Estimates for ideal, clean interfaces

With estimated r²SCAN+rVV10, we obtain for Tc(0001) [P6₃/mmc]/TiSi(210) [Pnma] a work of separation of 4.2 J/m².
With estimated r²SCAN+rVV10, we obtain for BaPd(111) [Cmcm]/RbHoO₂(10-14) [R-3m] (remark: this method failed a lab check: work of separation) a work of separation of 0.7 J/m².
Calculations on Pt(110) [Fm-3m]/CaZnF₄(112) [I4₁/a] with estimated r²SCAN+rVV10 (remark: this method failed a lab check: work of separation) yield a work of separation of 0.8 J/m².
With estimated r²SCAN+rVV10, we obtain for HfRu(110) [Pm-3m]/Ru(0001) [P6₃/mmc] a work of separation of 4.9 J/m².
Calculations on Im-3m Mo(110) on R-3c Ga2O3(01-12) with estimated r²SCAN+rVV10 (remark: this method failed a lab check: work of separation) yield a work of separation of 2.6 J/m².
Calculations on In(101) on Sc-ended ScB2(11−21) (aluminium diboride structure) with estimated r²SCAN+rVV10 (remark: this method has passed no lab check, and failed one on pairs that react) yield a work of separation of 1.8 J/m².
Calculations on YP(100) [Fm-3m]/HfTe₃(001) [P2₁/m] with estimated r²SCAN+rVV10 yield a work of separation of 0.8 J/m².
Calculations on P21/c La2Si2O7(001) on C2/m MgMoO4(110) with estimated r²SCAN+rVV10 yield a work of separation of 0.7 J/m².
With estimated r²SCAN+rVV10, we obtain for W(100) [Pm-3n]/Zn₃Mo₂O₉(101) [P2₁/m] (remark: this method failed a lab check: work of separation) a work of separation of 2 J/m².
With estimated r²SCAN+rVV10, we obtain for I4/mcm CuAl2(110) on R-3m Sb(0001) a work of separation of 0.9 J/m².
With estimated r²SCAN+rVV10, we obtain for Ir₂P(111) [Fm-3m]/CoGe(001) [C2/m] a work of separation of 3.9 J/m².
Calculations on C-ended Ti₃AlC(111) with a Na(110) overlayer with estimated r²SCAN+rVV10 (remark: this method has passed no lab check, and failed one on pairs that react) yield a work of separation of 1.5 J/m².
Calculations on Im-3m Mo(110) on Cmcm ScSi(111) with estimated r²SCAN+rVV10 yield a work of separation of 4.2 J/m².
Calculations on Pb(100) [Fm-3m]/YZn(111) [Pm-3m] with estimated r²SCAN+rVV10 yield a work of separation of 1.8 J/m².
Calculations on Pd₂Si(10-10) [P-62m]/TaSe₃(001) [P2₁/m] with estimated r²SCAN+rVV10 yield a work of separation of 1.1 J/m².
Calculations on P6/mmm AlB2(0001) on P63/mmc Ta2GaC(0001) with estimated r²SCAN+rVV10 yield a work of separation of 6.3 J/m².
With estimated r²SCAN+rVV10, we obtain for TaO₂(100) [P4₂/mnm]/SrCO₃(100) [Pnma] (remark: this method failed a lab check: work of separation) a work of separation of 1.4 J/m².
Calculations on ZrO₂(110) [Pca2₁]/NdAlO₃(11-20) [R-3c] with estimated r²SCAN+rVV10 yield a work of separation of 2.4 J/m².
With estimated r²SCAN+rVV10, we obtain for Ti₂AlC(0001) [P6₃/mmc]/NdGa₂(10-11) [P6/mmm] a work of separation of 3.2 J/m².
Calculations on InSb(110) [F-43m]/Ca₃AsN(100) [Pnma] with estimated r²SCAN+rVV10 yield a work of separation of 1.1 J/m².
Calculations on SrS₂(112) [I4/mcm]/BaCu₂O₂(001) [I4₁/amd] with estimated r²SCAN+rVV10 yield a work of separation of 1 J/m².
With estimated r²SCAN+rVV10, we obtain for Sr₃SnO(100) [Pm-3m]/PdGa(100) [P2₁3] a work of separation of 2 J/m².
With estimated r²SCAN+rVV10, we obtain for B₆O(10-11) [R-3m]/SrAgP(10-10) [P6₃/mmc] a work of separation of 1.1 J/m².
With estimated r²SCAN+rVV10, we obtain for Zr₂Ni(110) [I4/mcm]/HfO₂(100) [P4₂/nmc] (remark: this method failed a lab check: work of separation) a work of separation of 2.3 J/m².
With estimated r²SCAN+rVV10, we obtain for TeO₃(01-12) [R-3c]/MgTi₂O₅(110) [Cmcm] a work of separation of 2 J/m².
Calculations on NbIr₃(110) [Pm-3m]/BaZnF₄(110) [Cmc2₁] with estimated r²SCAN+rVV10 (remark: this method failed a lab check: work of separation) yield a work of separation of 1.8 J/m².
Calculations on PtCoO₂(0001) [R-3m]/TaIr₃(110) [Pm-3m] with estimated r²SCAN+rVV10 yield a work of separation of 6 J/m².
Calculations on HfC(110) with a Pt(001) overlayer with estimated r²SCAN+rVV10 (remark: this method has passed no lab check, and failed one on pairs that react) yield a work of separation of 5.2 J/m².
With estimated r²SCAN+rVV10, we obtain for CuGaSe₂(110) [I-42d]/CaTiO₃(001) [Pnma] a work of separation of 1 J/m².
Calculations on P63/m Ba4Ta2O9(0001) on 4H SiC(10-10) with estimated r²SCAN+rVV10 yield a work of separation of 0.9 J/m².
With estimated r²SCAN+rVV10, we obtain for baddeleyite-type ZrO₂(111) with an Au(111) overlayer (remark: this method failed a lab check: a work of adhesion's change between two substrates) a work of separation of 0.7 J/m².
Calculations on rutile-type TiO₂(101) with a Pt₃Sn(111) overlayer with estimated r²SCAN+rVV10 (remark: this method failed a lab check: a work of adhesion's change between two substrates) yield a work of separation of 0.9 J/m².